ML estimates for materials that may not exist (not simulated directly)

Crystal, Symmetry, Case, Method, Remark, Result
Re3Ga (110), Pm-3n, -, ML-PBEsol, -, E_surf 2.33 J/m2
InP(110) contacted by Ti5Si3, -, -, ML-r2SCAN, -, specific interface energy γi 0.31 J/m2
interface between a-Si0.7Ca0.3O1.7 and InGaAs2, -, -, ML-r2SCAN with hybrid band edges, a learned potential made the glass; this method failed a lab check, ΔEc (Si0.7Ca0.3O1.7 minus InGaAs2) 3.97 eV
In0.5625Ga0.4375As/In0.625Ga0.375As on InP(001), -, -, ML-HSE06 + SOC, this method failed a lab check, VBO (In0.5625Ga0.4375As relative to In0.625Ga0.375As) -0.02 eV
Ru2P3, Pbcn, P-site Sb (Sb_{P}), ML-r2SCAN with HSE06 band edges, further charges may be stable, (0/+) charge transition level above the VBM 0.23 eV
NaCuZnTe2, P3m1, (10-11) surface, ML-r2SCAN+D3, -, IP 4.27 eV
Li2ZnSnS4 (010), Pmn21, from the bulk band edges, ML-r2SCAN+rVV10, -, IP 6.22 eV
InGaAs2(110) contacted by AuGa2, -, -, ML-r2SCAN, -, specific interface energy γi 0.62 J/m2
Ba3CuGa2, C2/c, -, ML-r2SCAN, -, predicted bandgap 0.00 eV
AuGaS2 (110), Fdd2, -, ML-r2SCAN, -, IP 6.18 eV
Cd in Cu at 750 K, -, -, ML-r2SCAN, -, GB segregation free energy -0.49 eV
LaMg2TaN4, Ama2, -, ML-r2SCAN, -, shear modulus 48.6 GPa
C5H4 (100), Pm, -, an ML model of the study of adsorption in HSE06+D4 (starting from r2SCAN's structures), -, adsorption energy of sulfur from HSE06 with the D4 dispersion correction 0.46 eV
B in Rh at 600 K, -, -, ML-r2SCAN, -, GB segregation free energy -1.18 eV
ordered Ta0.5Nb0.5MnGaC, P-3m1, -, ML-r2SCAN, -, shear modulus 101 GPa
SnGe3S6, P21, "S migration by the vacancy mechanism, charge: -2, path: the easiest", ML-HSE06 on a learned potential's paths, -, activation barrier for hopping 0.83 eV
Fm-3m KI(100) on Pnma CaZrO3(001), -, -, ML-r2SCAN+rVV10 with HSE06 band edges, -, VBO (KI relative to CaZrO3) 0.52 eV
Sb5Rh3Se2 (10-12), P-3m1, -, ML-r2SCAN, -, work function Φ 4.73 eV
K2MgCl3F, Immm, -, ML-r2SCAN, -, static εr 7.1
monolayer MoS2 on W(100), -, -, ML-r2SCAN+rVV10 with HSE06 band edges, this method failed a lab check, n-type Schottky barrier 0.82 eV
HfPdGa7, R-3m, "neutral Hf vacancy, Hf-rich", ML-r2SCAN+rVV10, -, formation energy 1.61 eV
"a-ZrO2/crystalline Ti3ReN4 interface, with 2 interfacial O atoms per nm²", -, -, ML-r2SCAN, a learned potential made the glass, rigid work of separation 3.72 J/m2
amorphous S54Si46 oxide, -, -, ML-r2SCAN+rVV10, a learned potential made the glass, elastic modulus (E) 49.4 GPa
tetragonal TaO2(100) deposited on zinc-blende AlSb(110), -, -, ML-r2SCAN+rVV10 with HSE06 band edges, this method failed a lab check, n-type Schottky barrier 1.08 eV